Machine-learning estimates, not calculations

Calculations on Fd-3m MgCu2(100) on Pm-3m Sc3InN(100) with ML-r2SCAN+rVV10 yield a W_sep of 2.51 J m-2.
With ML-r2SCAN+rVV10, we obtain for R-3m RbHoSe2(10-14) on F-43m SiC(110) a W_sep of 1.28 J m-2.
With ML-r2SCAN+rVV10, we obtain for Ca₄P₂O (001) (I4/mmm) covered by LaZn₅ (0001) (P6/mmm) (remark: this method failed a lab check: work of separation) a W_sep of 1.3 J m-2.
Calculations on SrPd₅ (0001) (P6/mmm) covered by LaZn₅ (0001) (P6/mmm) with ML-r2SCAN+rVV10 yield a W_sep of 4.25 J m-2.
With ML-r2SCAN+rVV10, we obtain for YAlO₃ (100) covered by Co (0001) (remark: this method failed a lab check: a work of adhesion's change between two substrates) a W_sep of 1.38 J m-2.
Calculations on Fm-3m Cu(100) on P4/nmm BaHfN2(001) with ML-r2SCAN+rVV10 (remark: this method failed a lab check: work of separation) yield a W_sep of 0.97 J m-2.
Calculations on ZnAl₂Se₄ (100) (I4̄) covered by Y₂BiO₂ (001) (I4/mmm) with ML-r2SCAN+rVV10 (remark: this method failed a lab check: work of separation) yield a W_sep of 1.81 J m-2.
With ML-r2SCAN+rVV10, we obtain for Pm-3m MgPd(110) on R-3m Bi2Te3(0001) (remark: this method failed a lab check: work of separation) a W_sep of 0.92 J m-2.
With ML-r2SCAN+rVV10, we obtain for YF₃ (010) covered by Bi (0001) (remark: this method failed a lab check: a work of adhesion's change between two substrates) a W_sep of 0.21 J m-2.
Calculations on ZnSnAs₂ (101) (I4̄2d) covered by Sc₂C (0001) (P3̄m1) with ML-r2SCAN+rVV10 (remark: this method failed a lab check: work of separation) yield a W_sep of 2.23 J m-2.
Calculations on P63mc CdSe(11-20) on Pnma Sr3GeO(010) with ML-r2SCAN+rVV10 yield a W_sep of 1.16 J m-2.
With ML-r2SCAN+rVV10, we obtain for NaCl (001) covered by Rh (111) (remark: this method failed a lab check: a work of adhesion's change between two substrates) a W_sep of 0.51 J m-2.
With ML-r2SCAN+rVV10, we obtain for SnSe (010) (Cmcm) covered by InGaAs₂ (100) (P4̄m2) [zincblende (110)] a W_sep of 0.42 J m-2.
Calculations on LaB₆ (111) (Pm3̄m) covered by BaAg₅ (0001) (P6/mmm) with ML-r2SCAN+rVV10 yield a W_sep of 1.57 J m-2.
With ML-r2SCAN+rVV10, we obtain for I41/amd Mo2N(001) on P6/mmm ZrB2(10-11) a W_sep of 3.76 J m-2.
Calculations on Al (111) (Fm3̄m) covered by Mo₅Ge₃ (110) (I4/mcm) with ML-r2SCAN+rVV10 yield a W_sep of 3.28 J m-2.